# Learned estimates of DFT results for real and hypothetical materials (not simulated directly)

[ML-r2SCAN+rVV10] triclinic C13H12GaN8 (No. 2): hole mass = 11.3 m_e
[ML-r2SCAN+rVV10 with HSE06 band edges] Pd(110)/SrN6(001) (remark: this method failed a lab check): electron barrier = 2.41 eV
[ML-r2SCAN] LiAg2P3S9 (C2/m): bulk modulus = 20.7 GPa
[ML-r2SCAN] Fe61Si30Ta9 metallic glass (remark: a learned potential made the glass; the modulus is about 15% above a fully relaxed glass's): Young's modulus = 168 GPa
[ML-r2SCAN] Pd (Im-3m), dilute Al solute: heat of solution from its element = -2.72 eV
[ML-HSE06] triclinic Li3MgMnN3 (No. 1): estimated band gap = 1.73 eV
[ML-HSE06] monoclinic Zn2HgGeTeS3 (No. 8): energy of formation = -0.49 eV per atom
[ML-r2SCAN] monoclinic MgAs2Se4(100) surface (No. 12): surface energy = 0.08 J/m²
[ML-r2SCAN with hybrid band edges] amorphous Ta0.8Sn0.2O2.4 on In2AsP (remark: a learned potential made the glass; this method failed a lab check): electron barrier = 2.09 eV
[ML-r2SCAN] trigonal BaTiP2S8 (No. 147): electronic permittivity by r2SCAN = 8.2
[an ML model of the study of a defect (r2SCAN, against HSE06's band edges, with one trapped carrier's self-interaction removed)] Cu3Sc2GaO6 (P63/mcm), N on O's site (remark: further charges may be stable): defect's formation energy in mid-gap, under the growth that favours it = 3.12 eV
[ML-r2SCAN] Ba2SiPtIn (R3m): bulk modulus = 30.6 GPa
[ML-r2SCAN] a-Zr0.82Ge0.18O2 (remark: a learned potential made the glass): static dielectric constant = 20.4
[ML-r2SCAN] Ce3InS6 (P21212): electronic permittivity by r2SCAN = 7.50
[ML-HSE06] Sr3W2O9 (P4/mmm), neutral O vacancy, O-rich: defect formation energy = 4.22 eV
[ML-r2SCAN+D3] amorphous As25Sb15S60 (remark: a learned potential made the glass): estimated gap without tail states = 1.95 eV
[ML-r2SCAN+rVV10] amorphous La59Ni32Hf9 oxide (remark: a learned potential made the glass): Young's modulus = 86 GPa
[ML-r2SCAN+rVV10 with HSE06 band edges] Sn(100) on NaCl(001) (rock salt structure): electron barrier = 3.13 eV
[ML-HSE06] tetragonal MoO3 (No. 122): electronic permittivity = 4.41
[ML-r2SCAN+U] rhombohedral MgRhF6 (No. 148): shear modulus = 31.1 GPa
[ML-r2SCAN+rVV10] LiScTe2 (P-3m1) (remark: without LO-TO splitting): top optical phonon = 291 cm⁻¹
[ML-r2SCAN+rVV10] a-B15H61In18O6 (ρ = 1.978 g/cm³) (remark: a learned potential made the glass): formation energy = -0.21 eV/atom
[ML-r2SCAN+rVV10] monoclinic GdIF(201) surface (No. 6): surface energy = 0.37 J/m²
[ML-r2SCAN+rVV10] Ta(110) on top of X2 oxyorthosilicate-type Y2SiO5(−111) (remark: this method failed a lab check): work of separation = 1.61 J/m²